These calculated values have been blurred a little, so none is exact

Q: What does approximate HSE06 give for a complex of B on the Si sublattice and B at a site normally held by Si at nearest-neighbour separation in 4H-SiC?
A: The transition level above valence band (0/-1) is 1.04 eV.